Values estimated by a neural network for real and hypothetical materials:

tetragonal AgBe2BO4 [I-42m, tetragonal], (103) face; ML-DFT-r2SCAN; IP 5.36 eV